Estimates, from a fitted model

# ML-estimated static dielectric constant; ML-estimated atomic volume Ω [Å³/atom]; ML-estimated fundamental band gap [eV]; ML-estimated melting temperature T_m [kelvins]
BrF: 4.59, 21.9, 2.71, 250
MgBr1.7Cl0.3: 6.8, 26.1, 6.27, 960
SrTiSi3O9: 9.2, 12.69, 4.38, 1732
CaSm2Al10O19: 13.1, 9.97, 6.82, 1990
InMoPO6: 12.0, 12.24, 1.66, 1410
R-3 Cr2W3O12: 8.5, 15.20, 2.60, 1728
CaHf4Cu3O12: 38.5, 11.16, 2.25, 2122
Fd-3m Y2FeTe4: 17.0, 30.7, 0.66, 1564